Properties predicted by machine learning for real and hypothetical materials (not simulated directly)

Tl$_3$La/a-SiO$_2$ interface by ML-r²SCAN (remark: a learned potential made the glass) → ideal work of separation with unrelaxed surfaces 0.77 J/m2
tetragonal Gd$_2$FeB$_5$N$_4$ (P4/mbm, no. 127) by ML-r2SCAN, quasi-harmonic to first order → direction-averaged linear expansion coefficient α$_L$(300 K) computed with the r2SCAN functional 6.4 ×10⁻⁶ K⁻¹
Ir(111) contact to AgLaOS(001), lattice match 3 by ML-r2SCAN+rVV10 with HSE06 band edges (remark: this method failed a lab check) → n-type SBH 1.79 eV
rhombohedral thallium palladium platinum selenide Tl$_{10}$Pd$_2$Pt$_3$Se$_{25}$ (R$\bar{3}$, no. 148) by ML-r2SCAN+rVV10 → heat of formation -0.32 eV per atom
amorphous Si67Sr33 oxynitride with 68% N by ML-r2SCAN+rVV10 (remark: a learned potential made the glass) → dens. 3.53 g/cc
orthorhombic copper zinc gallium telluride CuZn$_2$GaTe$_4$ (P222$_1$, no. 17), interstitial H by an ML model of the study of a defect (r2SCAN, against HSE06's band edges) (remark: further charges may be stable) → defect formation energy at mid-gap under the most favorable growth conditions 1.93 eV
tetragonal Ta$_3$Mn$_5$Nb$_{21}$Tc$_{35}$ intermetallic (P4/n, no. 85) by ML-r²SCAN → average linear thermal expansion coefficient at room temperature 6.1 ×10⁻⁶ K⁻¹
amorphous S$_{0.61}$Ge$_{0.22}$Sb$_{0.17}$ by an ML model of a learned potential → dens. 3.32 g/cc
RbHSiO3 (Cmce) by ML-r²SCAN → hole eff. mass 7.0 m₀
Ti$_2$AlN(10$\bar{1}$0) on top of Cu(111), lattice match 4 by ML-r2SCAN+rVV10 (remark: this method failed a lab check) → ideal work of separation (W$_{sep}$) 2.46 J/m2
NiAl(110) on top of AlTi$_4$N$_3$(0001) by ML-r2SCAN+rVV10 (remark: this method failed a lab check) → ideal work of separation (W$_{sep}$) 4.37 J/m2
amorphous Ta$_{0.52}$Nb$_{0.48}$O$_x$ by ML-r2SCAN+rVV10 (remark: a learned potential made the glass) → dens. 5.78 g/cc